Estimated by a model fitted to DFT

surrogate r²SCAN+rVV10 gives P63/mmc Ti(0001) on Fd-3m Mg2GeO4(111) (remark: this method failed a lab check: work of separation) an interfacial work of separation of 4.76 J m⁻².
surrogate r²SCAN+rVV10 predicts that Imma MgB7(011) on a P42/mnm MgH2(110) substrate has an interfacial work of separation of 2 J m⁻².
surrogate r²SCAN+rVV10 predicts that C2/c NdNbO4(010) on a F-43m ZnS(110) substrate has an interfacial work of separation of 0.57 J m⁻².
surrogate r²SCAN+rVV10 predicts that Im-3m Mo(100) on R-3 Ba2BiSbO6(01-12) (remark: this method failed a lab check: work of separation) has an interfacial work of separation of 1.14 J m⁻².
surrogate r²SCAN+rVV10 predicts that Fm-3m NaI(100) on R3m Ga3PO7(11-20) has an interfacial work of separation of 1.06 J m⁻².
surrogate r²SCAN+rVV10 gives C2/m CoGe(100) on a P43212 ZnP2(001) substrate (remark: this method failed a lab check: work of separation) an interfacial work of separation of 1.68 J m⁻².
surrogate r²SCAN+rVV10 predicts that F-43m BN(110) on a C2/c LuNbO4(010) substrate has an interfacial work of separation of 1.72 J m⁻².
surrogate r²SCAN+rVV10 predicts that Pmmn Cu3Al(021) on a P63/mmc Tm(0001) substrate has an interfacial work of separation of 3.18 J m⁻².
surrogate r²SCAN+rVV10 gives Pm-3m ThRh3(110) on a P6/mmm AlB2(0001) substrate an interfacial work of separation of 5.22 J m⁻².
surrogate r²SCAN+rVV10 gives Pnma Pd3B(010) on a P63mc AlN(11-20) substrate (remark: this method failed a lab check: work of separation) an interfacial work of separation of 2.22 J m⁻².
surrogate r²SCAN+rVV10 predicts that I41/a CaMoO4(001) on a R-3c InF3(10-14) substrate has an interfacial work of separation of 1.18 J m⁻².
surrogate r²SCAN+rVV10 predicts that P63/mmc Be(10-11) on a P6/mmm LaGa2(0001) substrate has an interfacial work of separation of 2.38 J m⁻².
surrogate r²SCAN+rVV10 predicts that Pm-3m SmRh(100) on a P-1 HfZrO4(001) [baddeleyite (001)] substrate (remark: this method failed a lab check: work of separation) has an interfacial work of separation of 2.09 J m⁻².
surrogate r²SCAN+rVV10 gives Pnma SrNbO3(101) on a Fm-3m Ir(100) substrate an interfacial work of separation of 3.22 J m⁻².
surrogate r²SCAN+rVV10 predicts that F-43m InSb(110) on a P-4m2 AlInP2(100) [zincblende (110)] substrate has an interfacial work of separation of 0.71 J m⁻².
surrogate r²SCAN+rVV10 predicts that P-31c Ti3O(10-10) on a P63mc BeO(0001)A substrate (remark: this method failed a lab check: work of separation) has an interfacial work of separation of 1.9 J m⁻².
surrogate r²SCAN+rVV10 gives P4/mcc TaTe4(100) on an Immm V3B4(112) substrate an interfacial work of separation of 1.14 J m⁻².
surrogate r²SCAN+rVV10 predicts that Pm-3m LaSn3(100) on P4/nmm BiOCl(001) (remark: this method failed a lab check: work of separation) has an interfacial work of separation of 0.61 J m⁻².
surrogate r²SCAN+rVV10 gives Pm-3m LaPd3(111) on P-31m Ta2N(0001) an interfacial work of separation of 3.86 J m⁻².
surrogate r²SCAN+rVV10 predicts that Pm-3m MgPd(110) on a Fm-3m LaH2(111) substrate has an interfacial work of separation of 1.57 J m⁻².
surrogate r²SCAN+rVV10 predicts that P-421c Pd4S(110) on a P4/nmm BiOF(001) substrate (remark: this method failed a lab check: work of separation) has an interfacial work of separation of 0.86 J m⁻².
surrogate r²SCAN+rVV10 predicts that I4/mmm TiAl3(001) on a P21/c XeF4(10-2) substrate (remark: this method failed a lab check: work of separation) has an interfacial work of separation of 6.45 J m⁻².
surrogate r²SCAN+rVV10 predicts that Cmcm BaPdS2(010) on a P63mc CdS(10-10) substrate has an interfacial work of separation of 0.66 J m⁻².
surrogate r²SCAN+rVV10 gives Pnma PdSi(101) on P-3m1 CaZn2P2(0001) (remark: this method failed a lab check: work of separation) an interfacial work of separation of 1.28 J m⁻².